InB$_6$Pd$_9$Pt$_9$Au$_4$ in No. 12 was studied in ML-r2SCAN (remark: probably metallic, and in good metals electrons carry most of the heat), where its κ$_L$,min equals 0.724 W m-1 K-1.

BiNbS$_5$ in No. 11 was studied in ML-r²SCAN+rVV10, where its κ$_L$,min equals 0.520 W m-1 K-1.

Within ML-r2SCAN, Ca4Ag2Al3 in C2/m (remark: probably metallic, and in good metals electrons carry most of the heat) is found to have a κ$_L$,min of 0.611 W m-1 K-1.

ScV$_2$O$_6$ in No. 12 was studied in ML-r²SCAN+U, where its κ$_L$,min equals 1.38 W m-1 K-1.

Within ML-r2SCAN, Ba$_4$Ca$_6$Mn$_2$Se$_4$O$_{21}$ in No. 15 is found to have a κ$_L$,min of 1.10 W m-1 K-1.

BaTi$_4$In$_6$Te$_4$S$_8$ in No. 166 was studied in ML-r²SCAN+rVV10 (remark: probably metallic, and in good metals electrons carry most of the heat), where its κ$_L$,min equals 0.482 W m-1 K-1.

Hf$_4$Ti$_3$Ga$_4$Rh in No. 123 was studied in ML-r2SCAN (remark: probably metallic, and in good metals electrons carry most of the heat), where its κ$_L$,min equals 0.83 W m-1 K-1.

ZnCu$_2$Fe$_2$ in No. 59 was studied in ML-r2SCAN (remark: probably metallic, and in good metals electrons carry most of the heat), where its κ$_L$,min equals 1.07 W m-1 K-1.

HfTaMn2Ga2Co2B2 in I-4m2 was studied in ML-r2SCAN (remark: probably metallic, and in good metals electrons carry most of the heat), where its κ$_L$,min equals 1.28 W m-1 K-1.

Within ML-r2SCAN, Zr$_3$Cu$_2$ in No. 139 (remark: probably metallic, and in good metals electrons carry most of the heat) is found to have a κ$_L$,min of 0.777 W m-1 K-1.

Within ML-r2SCAN, CsCu6Al6 in Immm (remark: probably metallic, and in good metals electrons carry most of the heat) is found to have a κ$_L$,min of 0.92 W m-1 K-1.

Within ML-r2SCAN, TaRhZn in No. 44 (remark: probably metallic, and in good metals electrons carry most of the heat) is found to have a κ$_L$,min of 0.88 W m-1 K-1.

Within ML-r2SCAN, Mn$_2$CrSi in No. 225 (remark: probably metallic, and in good metals electrons carry most of the heat) is found to have a κ$_L$,min of 1.18 W m-1 K-1.

Within ML-r2SCAN, ScZn$_{17}$Al in No. 160 (remark: probably metallic, and in good metals electrons carry most of the heat) is found to have a κ$_L$,min of 0.92 W m-1 K-1.

La$_2$TiRh$_3$As$_4$ in No. 175 was studied in ML-r2SCAN (remark: probably metallic, and in good metals electrons carry most of the heat), where its κ$_L$,min equals 0.753 W m-1 K-1.

GeW3Mo4 in Pmmm was studied in ML-r2SCAN (remark: probably metallic, and in good metals electrons carry most of the heat), where its κ$_L$,min equals 1.07 W m-1 K-1.